compound, symmetry, functional, adsorption energy of N by HSE06+D4 [eV]
CuZr2(211) slab, I4/mcm, an ML model of the study of adsorption in HSE06+D4 (starting from r2SCAN's structures), -3.35